Y0.5Bi0.5ScO3/KNbO3 on KTa0.75Sb0.25O3(001) was studied in an ML model of a dielectric-dependent hybrid + spin-orbit coupling (remark: this method failed a lab check), where its barrier height for electrons going from Y₀.₅Bi₀.₅ScO₃ to KNbO₃ equals -2.06 eV. Within ML-r2SCAN+rVV10, 1L-PtS₂ supported on V(110) is found to have an unrelaxed work of adhesion of 5.02 J/m^2. The (001) facet of Ga₆Ta₂Zr₃ (No. 59) was studied in ML-r2SCAN, where its workfunction equals 4.00 eV. Bi/Te site exchange in BiTeO₄ (No. 5) (charge: 0) was studied in ML-r2SCAN, where its ΔE for site exchange of a nearby atom pair equals 0.20 eV. CaMg7Ni2Te10 (C2/m) was studied in ML-r2SCAN+U+rVV10, where its average hole effective mass equals 0.74 m₀. Within ML-r2SCAN+rVV10, IrGeO₃ (No. 148) is found to have a formation enthalpy of -1.11 eV per atom. Pt₃Ba₂Se₈ (No. 59) was studied in ML-r2SCAN, where its predicted band-gap energy equals 0.81 eV. The (10-10) surface of CsSn6Te8 (P-3) was studied in ML-r2SCAN+rVV10, where its workfunction equals 4.25 eV. Within ML-r2SCAN with HSE06 band edges, the Hg vacancy (V_Hg) in BeHgSe₂ (No. 122) (growth conditions giving the lowest defect formation energy) (remark: further charges may be stable) is found to have a formation energy with the Fermi level at midgap of 0.87 eV. Within ML-r2SCAN+rVV10, ThAgKCl₆ (No. 163) is found to have an effective mass of a hole (m*h) of 24.5 m₀. The neutral Te vacancy (V_Te) in ThYTlTe₄ (No. 10) (under tellurium-rich conditions) was studied in ML-r2SCAN+rVV10, where its E_form equals 3.54 eV. non-crystalline Si₀.₇₅Mg₀.₂₅O₀.₉₁₂N₀.₅₅₉ was studied in ML-r2SCAN with HSE06's shift (remark: a learned potential made the glass; this method failed a lab check), where its predicted Tauc gap equals 5.30 eV. PtV₄Br₅P₂ (No. 187) was studied in ML-r2SCAN, where its predicted band-gap energy equals 0.04 eV. a-Ni₈₀Ta₂₀ was studied in ML-r2SCAN (remark: a learned potential made the glass; the modulus is about 15% above a fully relaxed glass's), where its E-modulus equals 142 GPa. In₆S₇ (No. 6) was studied in ML-GW (G0W0@r2SCAN), where its predicted band-gap energy equals 1.16 eV. CoMgCaF₆ (No. 163) was studied in ML-r2SCAN, where its me* equals 48 m₀. Within ML-r2SCAN, HfTl₂Si₃O₉ (No. 176) is found to have a formation enthalpy of -2.79 eV per atom. Within ML-r2SCAN, ZrCaN₂ (No. 166) is found to have a static dielectric constant of 80. bilayer Bi was studied in ML-r2SCAN+rVV10 (remark: this method failed a lab check), where its work of separation equals 0.374 J/m^2. Within ML-r2SCAN+rVV10, Ca4Co2Si2RuRh (P3m1) is found to have a predicted band-gap energy of 0.00 eV. Na3Ba5Nb4V4O24 (C2) was studied in ML-r2SCAN, where its formation enthalpy equals -2.94 eV per atom. Ni₃NaK₂P₃Se₆S₃ (No. 63) was studied in ML-HSE06, where its predicted band-gap energy equals 2.17 eV. Sc₃YSb₇As (No. 158) was studied in ML-r2SCAN+rVV10, where its bulk modulus B equals 67 GPa. Within an ML model of the bands' velocities (r2SCAN, with PBEsol's spin-orbit correction), Mn (No. 229) is found to have a r2SCAN plasma frequency of 6.14 eV.